Estimates, from a fitted model

# ML-estimated formation enthalpy [eV/atom]; ML-estimated compression modulus [GPa]; ML-estimated Debye temperature [K]
V₂Y = 0.04 90 230
CuAu2 = -0.05 170 200
Ge21O8 = -0.62 54 290
Cd₂Ge = 0.01 59 230
Pr₄Si₄Mo₃W₃O₃₂ = -2.77 80 350
NbGe = -0.48 170 420
NiF4 = -1.48 26 320
CsLa3 [I-4m2] = 0.04 11 100
lithium chlorate (LiClO₃) = -0.78 27 350
LiAs₃ = -0.27 30 260
CeBrO = -3.29 53 250
Ce₇Ir₃ = -0.62 46 150
K₃InN₂ = -0.10 36 260
ZrSi₁₂ = -0.11 100 540
Cs2Hg5Se2I2Br6 = -0.83 14 100
SbH₂ = 0.19 10 180